Formula & Symmetry & Functional & Result \\
\hline
potassium lithium ruthenium oxide K₂Li₂RuO₄ & C2/m & ML-DFT-r2SCAN & formation energy -1.66 eV/atom \\
SnON & C2/m & ML-r²SCAN+rVV10 & hole mass 0.98 m_e \\